Estimates from a network trained on simulations for known or invented materials

crystal, space group, system, functional, remark, result
MnOs₃Al₂, P-3m1, -, ML-DFT (r2SCAN), -, E_form -0.36 eV atom⁻¹
CsMg₂NpO₆, Pmmn, -, ML-DFT (r2SCAN), -, effective mass (holes) 3.04 m0
Al₃O₃N, P6₃/m, -, "ML-r2SCAN, quasi-harmonic to first order", -, mean linear thermal expansion coefficient at 300 K from r2SCAN 1.3 ppm/°C
YAl, Cmcm, -, ML-DFT (r2SCAN), -, bare plasma frequency ω_pl 3.19 eV
AgZnSiO₂(BO₃), I-4, -, ML-DFT (r2SCAN), -, effective mass (holes) 8.4 m0
Ag₂CdSnO₄, C2/m, "Ag diffusion via vacancies, ion charge: 2, path: the easiest", ML-HSE06 on a learned potential's paths, -, migration barrier E_m 0.54 eV
Co (10-10)–1L-SnSe₂ interface, -, -, ML-r2SCAN+rVV10 with HSE06 band edges, this method failed a lab check, n-type SBH 0.33 eV
amorphous Al82Sc18 oxynitride with 9% N, -, -, an ML model of a learned potential, -, ρ 3.12 g/cm^3